Machine-learning estimates, not calculations

When Zn substituting for Ga paired with the C interstitial at nearest-neighbour distance in zinc-blende GaSb is calculated with ML-HSE06 (remark: shallow levels aren't counted), the ε(+1/-1) above the valence band maximum is 0.3 eV.

We ran surrogate HSE06 on a nearest-neighbor pair of arsenic at an oxygen site and aluminum substituting for indium in bixbyite In2O3 [Ia-3] (remark: shallow levels aren't counted) and found that its transition level above valence band (+1/-1) is 2.22 eV.

When a single Cr interstitial as a nearest neighbour of a single Sr atom replacing Hf in monoclinic HfO2 is calculated with ML-estimated HSE06 (remark: shallow levels aren't counted), the (+2/+1) level measured from the valence band maximum is 1.43 eV.

We ran ML-estimated HSE06 on In substituting for Zr paired with Mg on the Zr site in baddeleyite (ZrO2) (remark: shallow levels aren't counted) and found that its ε(0/-1) above the valence band maximum is 1.01 eV.

We ran ML-HSE06 on C at a site normally held by O and the Y-on-Al substitution on neighbouring sites in θ-Al2O3 (remark: shallow levels aren't counted) and found that its transition level above valence band (+3/+2) is 1.82 eV.

When the Ga_O substitutional defect adjacent to an extra Cl atom between lattice sites in cubic Y2O3 [Ia-3] is calculated with ML-predicted HSE06 (remark: shallow levels aren't counted), the thermodynamic charge transition level (+2/0) from the valence band is 2.96 eV.

When a N_i interstitial beside an extra, interstitial Li atom in 4H-SiC is calculated with ML-estimated HSE06 (remark: shallow levels aren't counted), the +1/0 charge-state transition energy above the VBM is 1.08 eV.

When a nearest-neighbor pair of W on the Hf site and B on the Si site in HfSiO4 [I41/amd] is calculated with ML-predicted HSE06 (remark: shallow levels aren't counted), the transition level above valence band (0/-1) is 4.15 eV.

When a Co_i interstitial next to a Na_i interstitial in diamond cubic Si is calculated with surrogate HSE06 (remark: shallow levels aren't counted), the thermodynamic +1/0 level above the valence band is 1.02 eV.

When the Mn_Mo-O_i complex in bulk 2H-MoS2 is calculated with surrogate HSE06 (remark: shallow levels aren't counted), the thermodynamic 0/-1 level above the valence band is 0.92 eV.

We ran ML-predicted HSE06 on the first-neighbour pair formed by one Be atom in an interstitial position and a vacancy left by a missing N atom in wurtzite GaN [P63mc] (remark: shallow levels aren't counted) and found that its (+3/+1) level measured from the valence band maximum is 1.56 eV.

We ran estimated HSE06 on the Ga_O-V_O complex in β-Ga2O3 (remark: shallow levels aren't counted) and found that its E(+1/0) − E_VBM is 3.21 eV.

We ran estimated HSE06 on the nearest-neighbour pair of one Ge atom in place of a host Al atom and Si on the N sublattice in wurtzite AlN (remark: shallow levels aren't counted) and found that its location of ε(+1/0) above the valence band edge is 1.77 eV.

When interstitial N immediately neighbouring substitutional Zr on the Si site in α-quartz SiO2 is calculated with ML-HSE06 (remark: shallow levels aren't counted), the 0/-1 ionization level above the VBM is 3.77 eV.

When the S-on-O substitution and W on the Ti sublattice side by side in anatase TiO2 is calculated with ML-HSE06 (remark: shallow levels aren't counted), the ε(+4/+2) above the valence band maximum is 1.97 eV.

We ran estimated HSE06 on a complex of niobium on the silicon site and oxygen on the nitrogen site in beta-Si3N4 [P63/m] (remark: shallow levels aren't counted) and found that its +1/0 thermodynamic level (from VBM) is 3.02 eV.